Estimates from a network trained on simulations for real and hypothetical materials (not simulated directly).

Formula & Symmetry & Functional & Result \\
\hline
RhNiF$_4$ & P$\bar{1}$ & ML-r2SCAN+U and HSE06 & electronic dielectric constant 3.2 \\
NiRa$_2$F$_6$ & Cmce & ML-r2SCAN & electronic dielectric constant 2.6 \\
NaMgScMoO6 & P21 & ML-r2SCAN & clamped-ion permittivity ε$_∞$ computed with the r2SCAN functional 4.4 \\
La3AgSiS7 & P63 & ML-HSE06 & electronic dielectric constant 6.2 \\
Ag$_2$BaSiS$_4$ & I222 & ML-r2SCAN & clamped-ion permittivity ε$_∞$ computed with the r2SCAN functional 5.6 \\
InCsTe$_2$ & I$\bar{4}$m2 & ML-r2SCAN & clamped-ion permittivity ε$_∞$ computed with the r2SCAN functional 6.4 \\
MgF$_3$ & P$\bar{3}$m1 & ML-HSE06 & electronic dielectric constant 2.1 \\
Na2F3 & C2/c & ML-HSE06 & electronic dielectric constant 2.0 \\
SrCr4O9 & P4/n & ML-HSE06 & electronic dielectric constant 4.2 \\
Bi$_5$AgBaTe$_8$Se & P$\bar{4}$2m & ML-r2SCAN & electronic dielectric constant 19 \\
Lu9Cr4Ga2Rh3O27 & Pmmm & ML-r2SCAN+U and HSE06 & electronic dielectric constant 4.8 \\
PbGaO$_4$Co & Pnma & ML-r2SCAN & clamped-ion permittivity ε$_∞$ computed with the r2SCAN functional 6.2 \\